Surrogate-model predictions for materials that may not exist (not first-principles results)

## BaCrP2O7 (space group P21/c)
ML-r2SCAN+U results
mean sound speed: 3.12 km/s

## V$_2$FeCuPbO$_8$ (space group P1)
ML-r2SCAN+U results
mean sound speed: 2.74 km/s

## titanium chromium antimonide Ti$_6$CrSb$_2$ (space group P$\bar{6}$2m)
ML-r²SCAN results
mean sound speed: 3.38 km/s

## indium iridium fluoride In$_7$IrF$_{12}$ (space group P$\bar{1}$)
ML-r²SCAN results
mean sound speed: 1.78 km/s

## intermetallic Ni$_2$AuGa$_2$Sc$_2$ (space group R$\bar{3}$m)
ML-r²SCAN results
mean sound speed: 2.66 km/s

## cesium thallium bismuth sulfide Cs$_2$TlBiS$_3$ (space group Pmm2)
ML-r2SCAN+rVV10 results
mean sound speed: 1.41 km/s

## magnesium platinum fluoride MgPtF$_6$ (space group Fm$\bar{3}$m)
ML-r²SCAN results
mean sound speed: 3.11 km/s

## ThCrSn4 (space group Pbam)
ML-r²SCAN results
mean sound speed: 2.34 km/s

## intermetallic CaZn$_2$Ni$_2$ (space group P6$_3$/mmc)
ML-r²SCAN results
mean sound speed: 2.72 km/s

## intermetallic Sr$_2$AgPt$_4$Zn$_3$ (space group C2/m)
ML-r²SCAN results
mean sound speed: 1.91 km/s

## intermetallic TiNiRhV (space group F$\bar{4}$3m)
ML-r²SCAN results
mean sound speed: 2.72 km/s

## strontium tin sulfide Sr$_2$SnS$_4$ (space group Fddd)
ML-r²SCAN results
mean sound speed: 2.35 km/s